Estimates for ideal, clean interfaces

tetragonal TiSb$_2$(110) on a hexagonal Co(0001) substrate was studied in ML-predicted r2SCAN+rVV10, where its work of separation equals 2.93 J/m².

Within ML-predicted r2SCAN+rVV10, CrB-type NiB(110) on a cubic ZnSe(100) substrate (remark: this method failed a lab check: work of separation) is found to have a work of separation of 1.42 J/m².

hexagonal Sr(10$\bar{1}$1) on a cubic SrHg(110) substrate was studied in ML-predicted r2SCAN+rVV10, where its work of separation equals 0.94 J/m².

Within ML-predicted r2SCAN+rVV10, Fm-3m Co2FeAl(111) on F-43m SiC(111)B (remark: this method failed a lab check: work of separation) is found to have a work of separation of 3.95 J/m².

chalcopyrite ZnSnSb$_2$(110) on an orthorhombic GdAlO$_3$(100) substrate was studied in ML-predicted r2SCAN+rVV10, where its work of separation equals 0.56 J/m².

fcc Th(100) on an α2-Ti$_3$Al(0001) substrate was studied in ML-predicted r2SCAN+rVV10, where its work of separation equals 2.98 J/m².

Within ML-predicted r2SCAN+rVV10, rock-salt TbTe(100) on a cubic CoAl(100) substrate is found to have a work of separation of 2.86 J/m².

Within ML-predicted r2SCAN+rVV10, fcc Al(100) on a cubic HfRu(110) substrate is found to have a work of separation of 3.54 J/m².